Estimates for ideal, clean interfaces

Calculations on I4/mmm Sr2TiO4(110) on P4/nmm CaHCl(001) with ML-estimated r2SCAN+rVV10 yield a work of separation of 0.35 J m⁻².

With ML-estimated r2SCAN+rVV10, we obtain for RbI(110) grown on Ca₂Al₂O₅(010) a work of separation of 0.65 J m⁻².

With ML-estimated r2SCAN+rVV10, we obtain for Cmcm NbB(010) on Pnnm Zr2Se(100) a work of separation of 2.82 J m⁻².

Calculations on CoSn(101̄0) grown on ScGe(001) with ML-estimated r2SCAN+rVV10 yield a work of separation of 2.57 J m⁻².